Rough figures, taken from calculations and perturbed at random

A complex of a substitutional Mg dopant and a substitutional O dopant in diamond (carbon) was studied in approximate HSE06, where its binding energy Eb (> 0 is attractive) for (Mg_{C}-O_{C})⁺ from Mg_{C}⁰ + O_{C}⁺ equals 5.07 eV.

A complex of a substitutional Zr impurity at the Hf site and Cu at an interstitial site in baddeleyite-type hafnium dioxide was studied in approximate HSE06, where its binding energy Eb (> 0 is attractive) for (Zr_{Hf}-Cuᵢ)⁻ from Zr_{Hf}⁰ + Cuᵢ⁻ equals -0.11 eV.

A complex of a substitutional B impurity at the Ga site and a missing Ga atom in alpha-gallium mononitride was studied in approximate HSE06 (remark: B_Ga–v_Ga can rearrange into a lower defect), where its binding energy Eb (> 0 is attractive) for (B_{Ga}-v_{Ga})⁺ from B_{Ga}⁰ + v_{Ga}⁺ equals 0.36 eV.

Within approximate HSE06, a complex of a substitutional Ga impurity at the Hf site and a substitutional La impurity at the Zr site in ordered Hf₀.₅Zr₀.₅O₂ (Pc, monoclinic) (an ordered alloy) is found to have a binding energy Eb (> 0 is attractive) for (Ga_{Hf}-La_{Zr})²⁻ from Ga_{Hf}⁻ + La_{Zr}⁻ of 0.22 eV.

Within approximate HSE06, a complex of a substitutional P impurity at the C site and H at an interstitial site in 4H-carborundum is found to have a binding energy Eb (> 0 is attractive) for neutral pair from neutral constituents of 2.94 eV.

A complex of a substitutional N impurity at the Se site and a substitutional Re impurity at the W site in 2H-tungsten(IV) selenide was studied in approximate HSE06 (remark: the donor level of Re_W is probably too deep), where its binding energy Eb (> 0 is attractive) for neutral pair from neutral constituents equals 1.19 eV.

Within approximate HSE06, a complex of a substitutional Hf impurity at the Al site and a substitutional Li impurity at the Al site in w-aluminium nitride is found to have a binding energy Eb (> 0 is attractive) for (Hf_{Al}-Li_{Al})⁻ from Hf_{Al}⁺ + Li_{Al}²⁻ of 1.91 eV.

A complex of a substitutional Sn impurity at the Zn site and a substitutional Sn impurity at the Zn site in zincite (zinc monoxide) was studied in approximate HSE06, where its binding energy Eb (> 0 is attractive) for (Sn_{Zn}-Sn_{Zn})²⁺ from Sn_{Zn}⁺ + Sn_{Zn}⁺ equals 0.12 eV.

A complex of a substitutional Hf impurity at the Si site and Na at an interstitial site in α-quartz silicon(IV) oxide was studied in approximate HSE06 (remark: the host may rearrange around Hf_Si–Na_i(-1); the host may rearrange around Na_i(-1)), where its binding energy Eb (> 0 is attractive) for Fermi level at the conduction band minimum equals 0.99 eV.

Within approximate HSE06, a vacancy of O next to a vacancy of O in cubic Y2O3 (Ia-3) is found to have a binding energy Eb (> 0 is attractive) for (v_{O}-v_{O})²⁺ from v_{O}⁺ + v_{O}⁺ of -0.55 eV.

A complex of a substitutional Sn impurity at the In site and H at an interstitial site in indium gallium zinc oxide (P2/m, monoclinic) (an ordered alloy) was studied in approximate HSE06, where its binding energy Eb (> 0 is attractive) for neutral pair from neutral constituents equals -0.34 eV.

Within approximate HSE06, a complex of a substitutional La impurity at the Hf site and a substitutional N impurity at the O site in zircon-type hafnium(IV) silicate (remark: La_Hf–N_O(+1) has rearranged away from the named sites; the host may rearrange around La_Hf–N_O(+1)) is found to have a binding energy Eb (> 0 is attractive) for (La_{Hf}-N_{O})⁺ from La_{Hf}⁻ + N_{O}²⁺ of 0.82 eV.

A complex of a substitutional Si impurity at the Al site and a substitutional Si impurity at the Al site in theta-aluminium oxide was studied in approximate HSE06, where its binding energy Eb (> 0 is attractive) for neutral pair from neutral constituents equals 1.62 eV.